Estimates, from a fitted model

compound | ML-estimated elastic constant C44 [GPa]
ScBr3 = 6.5
Mn2.43Fe0.47Ca0.12Al0.99Cr0.99Si3O12 = 63
V0.82Ti0.18 = 42.3
Nb0.64Mo0.36 = 40.7
InAsO4 = 51
Ta0.97W0.03 = 83
Mg0.97Zn0.03F2 = 58
InSi = 23.9
Ga0.56Tl0.24Y6.32W0.88 = 29.8
KC3 = 4.74
YTe4Pd9 = 32.1
Fe0.5Mn0.5 = 140
CuCl4 (No. 225) = 6.2
MnIn = 50
Nb0.1Ti0.9C0.94 = 186
ScNbTi = 30.1
Ca0.5Eu0.5 = 17.6
HClO3 = 6.1
Mg0.97Mn0.03H2O2 = 22.2
Cr2Sb3Cl15 = 9.1
PrTiV = 17.4
Ti0.6Nb0.4 = 22.3
WIn12 = 18.6
NdV2 = 15.6